All values below are estimates from a machine-learned model of what the named method would give, not calculations or measurements. Some random noise has been added.

When the Al_i defect trapped by a cluster of three Zn substituted next to a vacancy in germanium (remark: all defects neutral) is treated with ML-predicted HSE06, the interstitial-to-cluster binding energy is about 3.56 eV.
Modelling Sr substituting for Ge and Li on a host lattice site side by side in germanium with ML-predicted HSE06, one finds that the binding energy (drop in energy from two distant neutral defects to one neutral pair) is 2.6 eV.
The ML-predicted HSE06 result for the capture energy (drop in energy on adding one neutral interstitial to the neutral cluster) of an extra Au atom between lattice sites attached to a single PV defect in Si is about 5.29 eV.
The predicted binding energy for the first-neighbour pair formed by a single Ru interstitial and Pt occupying one Ge site in germanium (remark: all defects neutral), using ML-predicted HSE06, is 1.63 eV.
Evaluating the vacancy-dopant cluster binding energy (amount by which the neutral cluster lies below all its isolated neutral parts) for a dopant-vacancy complex of composition MgSeV in Si with ML-predicted HSE06 gives 5.27 eV.
Checked the ML-predicted HSE06 binding energy (cost of moving the two defects far apart, all species neutral) for Ge with a single Na atom replacing Ge sitting right next to the Na_i defect and got 1.4 eV.
Entry for Sr on the Ge sublattice paired with the Fe-on-Ge substitution at nearest-neighbour distance in germanium: ML-predicted HSE06 binding energy (cost of moving the two defects far apart, all species neutral) = 1.6 eV.
Entry for the nearest-neighbour configuration of Hf on the Ge sublattice and substitutional Co in germanium: ML-predicted HSE06 binding energy (neutral pair relative to its separate neutral parts, positive if bound) = 1.4 eV.
We report the ML-predicted HSE06 cumulative binding energy for a dopant-vacancy complex of composition Ga2Mg2V in silicon (remark: all defects neutral) as 5.9 eV.
Checked the ML-predicted HSE06 association energy (energy released on pairing, with all species neutral) for an interstitial Ta atom as a nearest neighbour of an extra Cu atom between lattice sites in germanium and got 1.0 eV.
In this work, the cluster binding energy (isolated neutral vacancy and dopants minus the neutral cluster) for a vacancy decorated with one S and one Be on adjacent substitutional sites in silicon at the ML-predicted HSE06 level is about 4.2 eV.
When a single Pt interstitial attached to a complex of one vacancy and four S on adjoining lattice sites in silicon (remark: all defects neutral) is treated with ML-predicted HSE06, the binding energy of the added interstitial is 1.29 eV.
ML-predicted HSE06 complex binding energy (sum of the two neutral formation energies minus that of the neutral pair) for substitutional Pt on the Si site next to Y occupying one Si site in SiGe, ordered as zinc blende (the real alloy is random): 0.9 eV.
For the 1NN complex of substitutional Bi on the Ge site with an interstitial Hf atom in Ge (Fd-3m), the binding energy (energy released when two neutral defects form a neutral pair) at the ML-predicted HSE06 level of theory is about 0.2 eV.
Turning to interstitial Au added to a vacancy with two Mg on neighbouring lattice sites in Ge (Fd-3m), the ML-predicted HSE06 capture energy (drop in energy on adding one neutral interstitial to the neutral cluster) amounts to 3.2 eV.
Method: ML-predicted HSE06; property: neutral binding energy (referenced to the two isolated neutral defects, positive if pairing is favoured); structure: Nb at a site normally held by Si and an extra Au atom between lattice sites side by side in SiGe; value: about 1.48 eV.
